Formula; Method; Remark; Φ_Bn [eV]
monolayer ZrS3 on VS2; ML-r²SCAN+rVV10 with HSE06 band edges; this method failed a lab check; 0.95
monolayer WSSe (S side down) on Mo(111); ML-r²SCAN+rVV10 with HSE06 band edges; this method failed a lab check; 0.65
Td-WTe2–monolayer Bi2Te3 interface; ML-r²SCAN+rVV10 with HSE06 band edges; this method failed a lab check; -0.25
Os (10-10)–monolayer GeS interface; ML-r²SCAN+rVV10 with HSE06 band edges; this method failed a lab check; 0.79
Ti2CCl2–monolayer SnO interface; ML-r²SCAN+rVV10 with HSE06 band edges; this method failed a lab check; 2.63
monolayer SnS2 on Cu(110); ML-r²SCAN+rVV10 with HSE06 band edges; this method failed a lab check; 0.56
NbSe2–monolayer HfSe2 interface; ML-r²SCAN+rVV10 with HSE06 band edges; this method failed a lab check; 0.88
TaC (100)–monolayer MoSi2N4 interface; ML-r²SCAN+rVV10 with HSE06 band edges; this method failed a lab check; 0.01
Mo (110)–monolayer SnS interface; ML-r²SCAN+rVV10 with HSE06 band edges; this method failed a lab check; 0.88
AuIn2 (111)–monolayer BiOI interface; ML-r²SCAN+rVV10 with HSE06 band edges; this method failed a lab check; -0.44
Ag (110)–monolayer WSi2N4 interface; ML-r²SCAN+rVV10 with HSE06 band edges; this method failed a lab check; 0.50
Pt (110)–monolayer HfSe2 interface; ML-r²SCAN+rVV10 with HSE06 band edges; this method failed a lab check; 0.45